crystal, symmetry, functional, remark, highest zone-center phonon [cm⁻¹]
BaLa3Fe2Ir3Se13, No. 62, ML-r2SCAN meta-GGA, without LO-TO splitting, 268